- Yb contact to ZnO(0001): ML-r2SCAN interface energy -7.10 J/m²
- YTe on H-terminated diamond(110): ML-r2SCAN interface energy -0.58 J/m²
- Pd3B contact to SiGe(110): ML-r2SCAN interface energy -0.31 J/m²
- NiP on AlN(0001): ML-r2SCAN interface energy 1.99 J/m²